Learned estimates of DFT results for possibly hypothetical materials

Compound, Space group, Theory, Debye-averaged speed of sound [km s⁻¹]
Cs12ZnCd3H20, "P3m1, #156", ML-r2SCAN, 1.6
Ti6O13, "Fmmm, #69", ML-r2SCAN+U, 4.8
RhZrPt2Al2, Im-3m, ML-r2SCAN, 2.5
SrNbAl6Co7Ag2, "P4/mmm, #123", ML-r2SCAN, 3.5